Rough figures, taken from calculations and perturbed at random

ferroelectric orthorhombic hafnium(IV) oxide, substitutional Y impurity at the Hf site next to an O vacancy
functional: approximate HSE06 hybrid DFT
(+1/0) donor level below the conduction band: 2.1 eV